Estimated by a model fitted to DFT

diamond cubic Si in Fd-3m, complex of substitutional Pd on the Si sublattice and Te in place of one Si atom
functional: ML-HSE06
remark: shallow levels aren't counted
transition level above valence band (+2/+1): 0.25 eV

A-La2O3, interstitial Be next to interstitial F
functional: ML-estimated HSE06
remark: shallow levels aren't counted
thermodynamic charge transition level (+2/+1) from the valence band: 0.59 eV

bixbyite Y2O3, N on O's site next to S on O's site
functional: ML-HSE06
remark: shallow levels aren't counted
(+4/+3) level measured from the valence band maximum: 1.09 eV

rock-salt MgO, Cl interstitial next to a H_i interstitial
functional: surrogate HSE06
complex binding energy with E_F at the valence band's top: 0.09 eV

θ-Al2O3 in C2/m, Cu at a site normally held by Al next to substitutional C on the O site
functional: estimated HSE06
remark: shallow levels aren't counted
energy of the 0/-1 transition above the valence band top: 3.82 eV

3C-SiC in F-43m, nearest-neighbour pair of one O atom in place of a host C atom and substitutional S on the Si site
functional: ML-estimated HSE06
binding energy (positive if they attract) (O_C(0) + S_Si(0) → O_C–S_Si(0)): 2.5 eV

baddeleyite-type HfO2, Be at a Hf site paired with a La_Hf substitution
functional: ML-estimated HSE06
pair binding energy for a Fermi level at the conduction band's bottom: 0.28 eV

ceria (CeO2) in Fm-3m, Mg at a Ce site beside F replacing an O atom
functional: ML-predicted HSE06
energy gain upon F_O(+1) + Mg_Ce(-2) → F_O–Mg_Ce(-1): 0.64 eV

C in Fd-3m, Zn migration by the interstitial mechanism, diamond-cubic, charge 0
functional: surrogate HSE06
activation energy for migration: 1.71 eV

crystalline InGaZnO4, with Ga and Zn ordered in rows, nearest-neighbor pair of Re at a Ga site and an Al atom occupying a Zn site
functional: ML-estimated HSE06
remark: shallow levels aren't counted
+4/+3 ionization level above the VBM: 1.47 eV

zinc-blende GaAs in F-43m, nearest-neighbor pair of tellurium at an arsenic site and a Fe_Ga substitution
functional: ML-HSE06
neutral binding energy: 1.44 eV

cuprite (Cu2O), N_i interstitial beside a Cl interstitial
functional: estimated HSE06
remark: shallow levels aren't counted
ε(0/-1) − E_V: 1.72 eV

ZnS in F-43m, antimony hopping via vacancies, zinc-blende, on Zn's site, paired with a vacancy of Zn, charge -1
functional: ML-predicted HSE06
migration enthalpy: 1.67 eV

zinc-blende InP, interstitial In atom adjacent to interstitial Na
functional: surrogate HSE06
pair binding energy (In_i(+3) + Na_i(+1) → In_i–Na_i(+4)): -0.88 eV

hafnon, HfSiO4, single Si atom replacing Hf and Nb at a site normally held by Si side by side
functional: ML-estimated HSE06
stabilization energy of the pair in Nb_Si(+1) + Si_Hf(+1) → Nb_Si–Si_Hf(+2): 0.43 eV

wurtzite GaN in P63mc, Sc_Ga substitutional defect directly beside a single Br atom replacing N
functional: estimated HSE06
binding energy (positive if they attract) (Br_N(+2) + Sc_Ga(0) → Br_N–Sc_Ga(+2)): 0.15 eV

zircon, ZrSiO4, 1NN complex of Nb at a site normally held by Zr with the P_O substitutional defect
functional: estimated HSE06
charge-conserving binding energy for Nb_Zr(-1) + P_O(-1) → Nb_Zr–P_O(-2): 0.24 eV

ZnSe in F-43m, C atom at an interstitial site with charge 0, zinc-blende
functional: estimated r2SCAN
diffusion barrier: 1.03 eV

BN in F-43m, Ta on the B sublattice in the first coordination shell of Li at an interstitial site
functional: ML-estimated HSE06
equilibrium binding energy at the conduction band's bottom: 2.41 eV

tetragonal SrTiO3 in I4/mcm, H atom at an interstitial site beside a Ge_Sr substitution
functional: ML-HSE06
E_B (neutral): 0.62 eV

HfZrO4 in Pc, extra, interstitial K atom beside Ta replacing a Hf atom, an ordered alloy
functional: ML-HSE06
binding energy (positive if they attract) (Ta_Hf(-3) + K_i(0) → Ta_Hf–K_i(-3)): 1.08 eV

zinc-blende GaP, As_P–V_P pair in charge state +1
functional: estimated HSE06
rate-limiting migration barrier: 3.02 eV

wurtzite AlN, In substituting for Al as a nearest neighbour of substitutional Zr on the Al site
functional: surrogate HSE06
remark: shallow levels aren't counted
transition level below conduction band (+1/0): 1.11 eV

beta-Si3N4 in P63/m, Al on the Si sublattice directly beside an extra C atom between lattice sites
functional: ML-estimated HSE06
remark: shallow levels aren't counted
0/-1 transition level relative to the CBM (downward): 2.9 eV